Estimates from a network trained on simulations for possibly hypothetical materials.

With ML-r²SCAN, we obtain for Y9Ta8Ni9Sn4 (P-6m2) a minimum unscreened plasma frequency of 1.08 eV.

Calculations on Sc6USe2O3 (P-6m2) with ML-r²SCAN yield a minimum unscreened plasma frequency of 1.18 eV.

Calculations on orthorhombic NbNiP2 (Pnma, orthorhombic) with ML-r²SCAN yield a minimum unscreened plasma frequency of 2.44 eV.

Calculations on orthorhombic TaCoCu (Imm2, orthorhombic) with ML-r²SCAN yield a minimum unscreened plasma frequency of 2.18 eV.

Calculations on Pd2NbGa (P4/mmm) with ML-r²SCAN yield a minimum unscreened plasma frequency of 5.58 eV.

Calculations on orthorhombic BaMg4In2Sn3Pd13 (Immm, orthorhombic) with ML-r²SCAN yield a minimum unscreened plasma frequency of 3.41 eV.

With ML-r²SCAN, we obtain for orthorhombic HfFeRuW (Pmmm, orthorhombic) a minimum unscreened plasma frequency of 3.25 eV.

With ML-r²SCAN, we obtain for monoclinic Y8ZnSn2 (C2/m, monoclinic) a minimum unscreened plasma frequency of 1.49 eV.